README: all listed values are machine-learned estimates of what the stated method would give and should not be cited as calculations or measurements. Some random noise has been added.

Within surrogate r2SCAN, the impurity-modified work of separation for the interface between Rh(111) and tetragonal zirconia-type HfO2(001) containing 7.9 B atoms per square nanometre (remark: not checked against measurements) comes to about 1.75 J/m2.
Question: For the Zn-on-Cd substitution immediately neighbouring a single Ti interstitial in CdTe, what is the association energy (energy released on pairing, with all species neutral) in surrogate HSE06? Answer: about 0.7 eV.
For one Na atom in an interstitial position next to an extra Zr atom between lattice sites in ZrSiO4 (remark: all defects neutral), we find the surrogate HSE06 binding energy to be 0.25 eV.
The surrogate HSE06 value of the pair binding energy for C at a site normally held by Be directly beside the Be vacancy in BeO (P63mc) (remark: all defects neutral) is 6.7 eV.
The relaxed interfacial work of separation for YF3(001) (β-YF3 structure) coated with Ti(0001), with O at 0.58 monolayer coverage at the boundary (remark: this method failed a lab check: a work of adhesion's change between two substrates), according to surrogate r2SCAN+rVV10, is 1.4 J/m2.
Evaluating the binding energy (cost of moving the two defects far apart, all species neutral) for Te at a site normally held by O adjacent to the C interstitial in bixbyite Sc2O3 with surrogate HSE06 gives about 0.9 eV.
For Cu(001) on TiC(110) (rock salt structure) with 1.4e15 H atoms per square centimetre trapped beneath the film (remark: this method has passed no lab check, and failed one on pairs that react), the film-substrate work of separation (including relaxation, with the impurity remaining on the surface where it is more stable) at the surrogate r2SCAN+rVV10 level of theory is 1.5 J/m2.
At the surrogate r2SCAN level, the work of separation for W(110) on rock salt-type TiN(110) with Cl at 11.2 atoms per nm² between them (remark: not checked against measurements) is 1.8 J/m².
Surrogate HSE06 pair binding energy (energy of the isolated neutral defects minus that of the neutral pair) for one Ta atom in an interstitial position as a nearest neighbour of a single H interstitial in SiGe: 1.4 eV.
Turning to the Li_i defect and Bi occupying one Si site side by side in SiGe, the surrogate HSE06 binding energy (drop in energy from two distant neutral defects to one neutral pair) amounts to about 0.6 eV.
Question: For one Co atom in an interstitial position and interstitial N side by side in Ge (Fd-3m), what is the neutral-state binding energy in surrogate HSE06? Answer: 1.97 eV.
